README: all listed values are machine-learned estimates of what the stated method would give and should not be cited as calculations or measurements. Some random noise has been added.

Method: surrogate r2SCAN+rVV10; property: interfacial work of separation (both surfaces relaxed, impurity retained by the one that binds it more strongly); structure: Pb(001) bonded to TiO2-ended cubic perovskite-type SrTiO3(001) with Al at a coverage of 1.11 ML in between (remark: this method failed a lab check: a work of adhesion's change between two substrates); value: 1.18 J/m2.
Entry for an extra Sc atom between lattice sites at the Lu3Si5/Ge(001) interface (remark: an idealized interface): surrogate r²SCAN segregation energy (best interface site versus semiconductor bulk, negative values favour pile-up) = about -3.0 eV.
Applied to the Cd(0001)/molybdenum disilicide-type MoSi2(110) stack with 0.57 ML of N between the layers (remark: this method has passed no lab check, and failed one on pairs that react), surrogate r2SCAN+rVV10 gives the relaxed adhesion energy (work per area to split the interface, minimized over which surface keeps the impurity) as about 0.8 J/m2.
Applied to Ca on Ge's site next to N on Ge's site in diamond-cubic Ge (Fd-3m), surrogate HSE gives the binding energy (positive if they attract) (between neutral defects) as about 2.80 eV.
We report the surrogate HSE binding energy (energy released on pairing) for neutral pair from neutral constituents for the beryllium–indium complex (Be(Si)–In(Ge)) in zinc-blende SiGe (F4̄3m, cubic, atomically ordered alloy) as 0.2 eV.
Question: For Au(111) in contact with B-ended CuAl2-type W2B(001) across an interface containing H at a dose of 1.2e15 cm^-2 (remark: this method has passed no lab check, and failed one on pairs that react), what is the relaxed work of separation (impurity left on the energetically preferred surface) in surrogate r2SCAN+rVV10? Answer: 1.23 J/m2.
With exchange and correlation described by surrogate HSE, the binding energy Eb (positive means attraction) for neutral defects for a titanium–vacancy defect pair (Ti_{Sn}–V_{Sn}) in rutile SnO2 is 0.25 eV.
For reference, the surrogate r²SCAN relaxed work of adhesion for Pt(111) in contact with fluorite-type SrF2(110) across an interface containing 4.3e14 O atoms per square centimetre (remark: not checked against measurements) is 0.2 J/m2.
